Estimated by a model fitted to DFT

RuO2 (101) on a Ga (001) substrate by ML-estimated r2SCAN+rVV10 -> work of separation 1.7 J/m2
BaPd (010) on a LaCuOS (001) substrate by ML-estimated r2SCAN+rVV10 (remark: this method failed a lab check: work of separation) -> work of separation 1.7 J/m2
Sr4As2O (001) on a ScAlN2 (010) [wurtzite (10-10)] substrate by ML-estimated r2SCAN+rVV10 -> work of separation 1.9 J/m2
I41/amd Sn(100) on I-4 ZnIn2Se4(001) by ML-estimated r2SCAN+rVV10 (remark: this method failed a lab check: work of separation) -> work of separation 0.8 J/m2